# Approximate values from a learned model for real and hypothetical materials (not simulated directly)

With ML-DFT-r2SCAN, we obtain for Ag3Au4Dy [I4/mmm, No. 139] a CIELAB lightness of 88. With ML-r2SCAN+rVV10, we obtain for Pb4RhSe2 [Cmcm, No. 63] a CIELAB lightness of 73. With ML-DFT-r2SCAN, we obtain for Hf3MgCo8Ru6Pt2 [R3m] a CIELAB lightness of 82. With ML-DFT-r2SCAN, we obtain for Ba3Pt2Sb3 [P4/nmm] a CIELAB lightness of 70.